ML-r²SCAN+rVV10 with HSE06 band edges gives Co(0001) deposited on Hf-terminated SrHfO3(101) a barrier height ΦBn of 2.73 eV.